A fitted model's guesses for possibly hypothetical materials.

At the ML-r²SCAN level, the Ni–Os antisite pair in TiNiOs [P6₃/mmc, No. 194] (charge: 0) shows an energy to exchange two nearby atoms of 0.10 eV.
At the ML-r²SCAN+rVV10 level, Ge3N4 [Fd-3m] shows a hole mass of 1.16 m_e.
According to ML-r²SCAN, a Pa₂HfSiN₂(101̄2) slab [P6₃/mmc, No. 194] has a work function of 3.15 eV.
According to ML-r²SCAN+rVV10, SnCuMnS₃ [I4̄m2, No. 119] has a formation energy of -0.56 eV/atom.
According to ML-r²SCAN, a-Ga-La (41 at.% La, balance Ga) (remark: a learned potential made the glass) has a density of 6.24 g/cm³.
At the ML-r²SCAN level, V and S on each other's sites in V14S5 [Pnma] (charge: 0) shows an energy to exchange two nearby atoms of 2.08 eV.
At the ML-r²SCAN with HSE06 band edges level, a molybdenum antisite on the scandium site (Mo(Sc)) in Sc₃Mo₄O₁₆F [P1̄, No. 2] (remark: further charges may be stable) shows a transition level above valence band (+1/0) of 3.23 eV.
At the ML-r²SCAN level, K₆Rb₆Li₃H₉Rh₂Pb₁₂ [Cc, No. 9] shows a hole mass of 1.76 m_e.
At the ML-r²SCAN level, Sc₂TiAl₈ [P4/mmm, No. 123] shows a formation energy of -0.45 eV/atom.
According to ML-r²SCAN+rVV10, Ca₄ZrGeO₈ [I4/mcm, No. 140] has a predicted band gap of 4.04 eV.
At the ML-r²SCAN level, VRh on ZnSe(110) shows an interface energy of 0.90 J/m².
At the ML-r²SCAN+rVV10 level, the (001) surface of Sr8Li8Te3P10 [C2/m] shows a surface energy of 0.68 J/m2.